Approximate values: calculated results with some random noise added.

For diffusion of the Ag_{Nb}-Vac_{Nb} complex in Nb, approximate r2SCAN gives the vacancy formation energy as 2.81 eV.
Result for diffusion of the Ti_{Rh}-Vac_{Rh} complex in Rh, approximate r2SCAN level, vacancy formation energy: 1.93 eV.
The predicted vacancy formation energy for diffusion of the Al_{Au}-Vac_{Au} complex in Au, using approximate r2SCAN, is 0.4 eV.
Within the approximate r2SCAN approximation, the vacancy formation energy for Zr migration by the vacancy mechanism in Pt (Fm-3m, fcc, on Pt's site, paired with a vacancy of Pt) takes the value about 0.50 eV.
Note on diffusion of the Re_{Mo}-Vac_{Mo} complex in Mo: vacancy formation energy with approximate r2SCAN is about 2.7 eV.
The entry for Pd migration by the vacancy mechanism in Rh (Fm-3m, fcc, on Rh's site, paired with a vacancy of Rh) records the approximate r2SCAN vacancy formation energy as about 1.6 eV.
Checked the approximate r2SCAN vacancy formation energy for diffusion of the Ta_{Ni}-Vac_{Ni} complex in Ni and got about 1.65 eV.
Turning to In migration by the vacancy mechanism in Ti (P63/mmc, hcp, on Ti's site, paired with a vacancy of Ti), the approximate r2SCAN vacancy formation energy amounts to 1.7 eV.
Modelling diffusion of the Ga_{Mo}-Vac_{Mo} complex in Mo with approximate r2SCAN, one finds that the vacancy formation energy is 2.73 eV.
Method: approximate r2SCAN; property: vacancy formation energy; structure: Cr migration by the vacancy mechanism in Cu (Fm-3m, fcc, on Cu's site, paired with a vacancy of Cu); value: 0.75 eV.
Checked the approximate r2SCAN vacancy formation energy for diffusion of the Pt_{Al}-Vac_{Al} complex in Al and got 0.83 eV.
Next is Re migration by the vacancy mechanism in Ti (P63/mmc, hcp, on Ti's site, paired with a vacancy of Ti), where approximate r2SCAN puts the vacancy formation energy at about 2.76 eV.
The approximate r2SCAN functional places the vacancy formation energy for diffusion of the Ga_{Cu}-Vac_{Cu} complex in Cu at 0.93 eV.
Property: vacancy formation energy; system: diffusion of the Cu_{W}-Vac_{W} complex in W; approximate r2SCAN value: about 3.1 eV.
